Crystal; Space group; Theory; Plasma frequency [eV]
CoRhAs2; P21/m; ML-r²SCAN; 3.35
Ca₂Cr₂Sb₃; C2/m; ML-r²SCAN; 1.86